# Neural-network predictions for possibly hypothetical materials (not first-principles results)

- glassy Ni0.56Co0.25Hf0.19: ML-r2SCAN (remark: a learned potential made the glass) formation energy -0.2 eV/atom
- cubic Si3B2N6 (I-43m): ML-r2SCAN electronic permittivity by r2SCAN 3.6
- MoZn2 (P63/mmc): ML-r2SCAN plasma energy in r2SCAN 2.8 eV
- rhombohedral Ac2BrF (R-3m): ML-HSE06 predicted band gap 0.0 eV
- trigonal Si2Te3 (P-31m): ML-HSE06 predicted band gap 0.3 eV
- In2Fe3Cu4S16 (P-3m1), (0001) surface: ML-r2SCAN work function 5.7 eV
- orthorhombic Hf2(O2)F6 (Cmmm): ML-r2SCAN+rVV10 formation energy -3.5 eV/atom
- Ru2TlSn (Fm-3m): ML-r2SCAN, quasi-harmonic to first order mean linear thermal expansion at 300 K by r2SCAN 12 10⁻⁶/K
- Ta8NbSi4Ru (P4/nbm), (332) surface: ML-r2SCAN work function 4.2 eV
- rhombohedral DyYHf3Hg3Ir2 (R-3m): ML-r2SCAN bulk modulus 114 GPa
- TiMgOxNy glass (Ti:Mg = 88:12, O:N = 29:71): ML-r2SCAN with HSE06's shift (remark: a learned potential made the glass; this method failed a lab check) predicted Tauc gap 2.8 eV
- Ga0.25Al0.75As/Ga0.5625Al0.4375As heterojunction, strained to GaAs (110): ML-HSE06 with spin–orbit coupling (remark: this method failed a lab check) hole barrier from the first layer into the second -0.2 eV
- rhombohedral Pb3La2Se6 (R-3m), neutral Se vacancy, Se-rich limit: ML-HSE06+D3 formation energy 3.1 eV
- orthorhombic BiSc5Au6 (Immm): ML-r2SCAN plasma frequency 3.5 eV
- monoclinic TiZnCu8S7 (P2): ML-r2SCAN mean lattice thermal conductivity with one isotope of each element at 300 K by the Boltzmann equation in r2SCAN 0.8 W/(m K)
- La4Au5Ga3 (P-6m2): ML-r2SCAN bulk modulus 81 GPa